Estimates, from a fitted model

# ML-estimated Poisson's ratio; ML-estimated volume per atom [Å³]; ML-estimated shear modulus [GPa]
La0.24Ho2.76NbO7 = 0.27 13.29 78
La0.8Ho2.2NbO7 = 0.26 13.57 76
TeRu = 0.32 19.19 55
TiSiCO = 0.23 11.01 110
La1.01Ho1.99NbO7 = 0.26 13.71 74
Ba0.05Ca0.95Bi2 = 0.31 31.1 19
SiAu5B2 = 0.40 14.43 30
MoC = 0.23 10.25 240